Machine-learning estimates, not calculations

## film of BaSnO3 (100) on Ca4Bi2O (001)
ML-estimated r2SCAN+rVV10 results
work of interfacial separation: 1.72 J/m^2

## Imma SiB3(100) on F-43m HfPdSn(100)
ML-estimated r2SCAN+rVV10 results
work of interfacial separation: 3.28 J/m^2

## Cu (001)/Sr-terminated orthorhombic perovskite-structured SrZrO3 (101)
ML-estimated r2SCAN+rVV10 results
remark: this method failed a lab check: a work of adhesion's change between two substrates
work of separation (WoS): 0.98 J/m^2

## film of NiS (11-20) on Ag (100)
ML-estimated r2SCAN+rVV10 results
work of interfacial separation: 1.45 J/m^2

## film of TiAl (001) on Pb (111)
ML-estimated r2SCAN+rVV10 results
work of interfacial separation: 2.61 J/m^2

## P43212 ZnP2(001) on P42/nmc HfO2(100)
ML-estimated r2SCAN+rVV10 results
work of interfacial separation: 0.74 J/m^2

## film of NbAu2 (10-10) on TiH2 (101)
ML-estimated r2SCAN+rVV10 results
work of interfacial separation: 3.51 J/m^2

## film of PdSb2 (110) on Ca4As2O (001)
ML-estimated r2SCAN+rVV10 results
remark: this method failed a lab check: work of separation
work of interfacial separation: 1.15 J/m^2

## Im-3m W(110) on R-3c LaCuO3(10-14)
ML-estimated r2SCAN+rVV10 results
work of interfacial separation: 4.59 J/m^2

## film of Ti2AlN (0001) on Ca3V2O8 (11-2)
ML-estimated r2SCAN+rVV10 results
remark: this method failed a lab check: work of separation
work of interfacial separation: 2.59 J/m^2

## film of SrIn2O4 (100) on AlAs (110)
ML-estimated r2SCAN+rVV10 results
work of interfacial separation: 1.75 J/m^2

## film of CrO2 (100) on NbRh3 (100)
ML-estimated r2SCAN+rVV10 results
work of interfacial separation: 2.93 J/m^2

## P63/mmc Zr(10-10) on P42/nmc ZrO2(001)
ML-estimated r2SCAN+rVV10 results
remark: this method failed a lab check: work of separation
work of interfacial separation: 2.55 J/m^2

## CoAl (110)/scheelite-structured CaMoO4 (112)
ML-estimated r2SCAN+rVV10 results
remark: this method failed a lab check: a work of adhesion's change between two substrates
work of separation (WoS): 0.82 J/m^2

## P63/mmc Os(10-10) on P63/mmc V2AlC(10-10)
ML-estimated r2SCAN+rVV10 results
work of interfacial separation: 3.64 J/m^2

## film of W5Si3 (110) on Fe3C (010)
ML-estimated r2SCAN+rVV10 results
work of interfacial separation: 4.95 J/m^2